Calculated results with some random noise added

Formula	Case	Method	Energy gain upon C_Si(0) + Ti_Si(-1) → C_Si–Ti_Si(-1) [eV]
4H-SiC	single Ti atom replacing Si immediately neighbouring the C_Si substitutional defect	approximate HSE06	0.29